Formula & Space group & Method & Valence-band spin-splitting coefficient α [eV Å] \\
\hline
monoclinic K$_{2}$Li$_{2}$CeS$_{4}$ & C2/m & ML-r2SCAN + spin-orbit coupling & 0.0000 \\